* copper containing dissolved hydrogen at 700 kelvin: ML-r2SCAN free energy of segregation to grain boundaries -0.20 eV
* Zn$_{0.6875}$Mg$_{0.3125}$Se$_{0.0625}$Te$_{0.9375}$/In$_{0.4375}$Ga$_{0.5625}$Sb heterojunction grown on ZnTe(001): ML-HSE06+SOC (remark: this method failed a lab check) hole barrier from the first layer into the second -1.11 eV
* Ca$_4$GaMg$_3$(100) surface [P4/mmm, #123]: ML-r2SCAN work function 3.06 eV
* Y3Au4Mg2 [Amm2], (131) surface: ML-r2SCAN+rVV10 surface energy 1.26 J/m2
* BaTiO$_3$(100) [Amm2] with a Mo(110) [Im$\bar{3}$m] overlayer: ML-r2SCAN+rVV10 with HSE06 band edges (remark: this method failed a lab check) electron barrier 0.33 eV
* Ag2GeTe3 [Cmc21], (021) surface, from the bulk band edges: ML-HSE06 ionization energy 5.28 eV
* Fe$_2$Ge$_2$MnNi(0001) surface [P$\bar{3}$m1, #164]: ML-r2SCAN surface energy 1.23 J/m2
* CaGe$_3$InMg$_2$Sr$_3$ [P4bm, #100]: ML-r2SCAN plasma frequency 2.43 eV